Estimates for ideal, clean interfaces

Compound  Theory  Remark  Work per unit area to separate the interface into two free surfaces [J/m2]
hexagonal Ti₂AlC(0001) deposited on trigonal MgBe₂N₂(0001)  ML-estimated r2SCAN+rVV10  this method failed a lab check: work of separation  3.25
tetragonal TiH₂(101) deposited on hexagonal MoS₂(0001)  ML-estimated r2SCAN+rVV10  this method failed a lab check: work of separation  1.26
orthorhombic CaAg(001) deposited on hexagonal YSi₂(101̄0)  ML-estimated r2SCAN+rVV10  -  1.82
trigonal Sc₂C(011̄1) deposited on hexagonal Ru₇B₃(0001)  ML-estimated r2SCAN+rVV10  -  4.24